In place of calculations or measurements, all entries below give a machine-learned model's estimate of what the named method would yield. Some random noise has been added.

With ML-estimated HSE06, the binding energy of the added interstitial for interstitial oxygen bound to the vacancy-dopant cluster Te3V in silicon (remark: all defects neutral) is about 1.3 eV.
Note that the ML-estimated HSE06 complex binding energy (neutral pair from neutral constituents, energy released on pairing) for a substitutional In dopant complexed with a Ta interstitial (In$_{Si}$–Ta$_{i}$) in Si-I is 1.65 eV.
Result for interstitial Co next to interstitial vanadium in diamond cubic Si (Fd-3m), ML-estimated HSE06 level, pair binding energy for neutral pair from neutral constituents (positive means attraction): 1.27 eV.
Going by ML-estimated r2SCAN, the dopant segregation energy for a single gold interstitial sitting between the Pt$_{2}$Ge (Fe2P type) film and the Si(001) surface (remark: an idealized interface) should be about -2.8 eV.
Question: For a single chromium interstitial bound to a vacancy whose nearest neighbours include three As in α-germanium, what is the sequential binding energy (energy with which the preformed neutral cluster holds one further neutral interstitial) in ML-estimated HSE06? Answer: 2.7 eV.
Based on ML-estimated HSE06, the binding energy (positive if they attract) (between neutral defects) for the Ba-Sc pair (Ba_Ga–Sc_i) in beta-gallium oxide (C2/m, #12) is estimated at 4.5 eV.
For 1L-MoTe$_{2}$ containing a single zinc adatom and copper at a site normally held by Te as nearest neighbours (remark: all defects neutral), the defect-pair binding energy at the ML-estimated HSE06 level of theory is about 1.6 eV.
Based on ML-estimated r2SCAN, the relaxed work of adhesion for Bi(0001) on BiOCl(001) with an amount of chlorine equivalent to 1.29 ML between them (remark: not checked against measurements) is estimated at 0.1 J m-2.
ML-estimated HSE06 | the Zn_i defect bound to the dopant-decorated vacancy GaV in diamond-cubic Ge (Fd-3m) (remark: all defects neutral) | interstitial-to-cluster binding energy | 4.11 eV
Here the separation energy per unit area (after relaxation, impurity kept on the side that minimizes the energy) for CuAu(101) on TaC(001) with chromium at a dose of 1.4e15 cm^-2 between them (remark: not checked against measurements) is given by ML-estimated r2SCAN as about 3.01 J m-2.
ML-estimated r2SCAN predicts the segregation energy (energy change on moving the dopant from inside the semiconductor to its most stable interface site) for substitutional aluminum at the boundary between Si(111) and a film of TiAl$_{2}$ (remark: an idealized interface) to be -1.70 eV.
The ML-estimated HSE06 prediction for the interstitial detachment energy (cost of moving the added interstitial far from the cluster, all species neutral) of an interstitial nickel atom trapped by the dopant-decorated vacancy Si2V in diamond-cubic Ge (Fd-3m) is about 4.0 eV.
Question: For Ag(111) on Pd$_{2}$Si(10$\bar{1}$1) with 4.7 atoms of sulfur per square nanometre trapped beneath the film (remark: not checked against measurements), what is the relaxed work of adhesion in ML-estimated r2SCAN? Answer: 0.94 J m-2.
Applied to HfZn$_{2}$ on Si(110) with a single bismuth atom replacing Si at the interface (remark: an idealized interface), ML-estimated r2SCAN gives the segregation energy (dopant energy at the best interface site minus that inside the semiconductor) as -1.9 eV.
When phosphorus at a site normally held by Si at the interface that Si(110) forms with Pt$_{2}$Si (remark: an idealized interface) is treated with ML-estimated r2SCAN, the segregation energy (dopant energy at the best interface site minus that inside the semiconductor) is -1.1 eV.
In the ML-estimated HSE06 description of a F substitutional on N next to an In substitutional on Ga in wurtzite gallium mononitride (#186), the binding energy (positive if they attract) (between neutral defects) is 0.9 eV.
